Estimates, from a fitted model

For each compound: ML-estimated formation enthalpy [eV/atom]; ML-estimated elastic modulus E [GPa]; ML-estimated highest phonon frequency [cm⁻¹]; ML-estimated shear modulus μ [GPa]; ML-estimated thermal conductivity [W/(m K)]
P2Te3 (P21/c) | 0.05 33.2 365 13 1.90
VCo2 | -0.14 239 342 90 17.2
Be3Se2 | -0.60 120 652 49 12.3
CrPd3 | -0.11 178 222 64 27.4
Na2Li7H6N5 | -0.52 55 2588 23 3.26
Ru0.24Rh0.76 | 0.00 398 233 160 115
Ca3HgN | -0.76 78 305 32 12.9
La3V4 | 0.07 48.1 247 18 2.68